| crystal | space group | functional | average unscreened plasma frequency [eV] |
|---|---|---|---|
| monoclinic Pd2BaGe2 | C2/c, monoclinic | ML-r2SCAN, from the Fermi surface | 2.9 |